Formula & Space group & Theory & Remark & Maximum zone-center phonon frequency (no LO-TO splitting) [cm-1] \\
\hline
Ba₂Ca₃Au₂ & C2/m, No. 12 & ML-r2SCAN & without LO-TO splitting & 158 \\
LaHoSn₂O₇ & P1, No. 1 & ML-r2SCAN0 & without LO-TO splitting & 736 \\